Estimates from a network trained on simulations (not calculations)

NaGdTiO4 (P4/nmm, No. 129) by ML-DFT-r2SCAN (remark: without LO-TO splitting) => highest Γ-point phonon frequency 879 cm-1